LaPd2SiNb [P4/nmm] by ML-r2SCAN meta-GGA => reflectance at 633 nm 52 %
Mg2Zr2Ti [Pmm2] by ML-r2SCAN meta-GGA => reflectance at 633 nm 65 %
Mn2HfB2 [P4/mbm] by ML-r2SCAN meta-GGA => reflectance at 633 nm 55 %
Y5Pd2Bi [I4/mcm] by ML-r2SCAN meta-GGA => reflectance at 633 nm 52 %
Ca6Ta3Al3ZnGe6 [P4/n] by ML-r2SCAN meta-GGA => reflectance at 633 nm 47 %
SrAuPt3 [Cmcm] by ML-r2SCAN meta-GGA => reflectance at 633 nm 56 %
BaHfBi [P-6m2] by ML-r2SCAN+rVV10 => reflectance at 633 nm 37 %
Ti8Al [Fmmm] by ML-r2SCAN meta-GGA => reflectance at 633 nm 57 %
Sc2Si5Ni2Ru4 [Aem2] by ML-r2SCAN meta-GGA => reflectance at 633 nm 50 %
Sr5Ga2Si5 [P-3m1] by ML-r2SCAN meta-GGA => reflectance at 633 nm 37 %
NiAlB [P-3m1] by ML-r2SCAN meta-GGA => reflectance at 633 nm 47 %
Y4Sb2GeSe [P2/m] by ML-r2SCAN+rVV10 => reflectance at 633 nm 37 %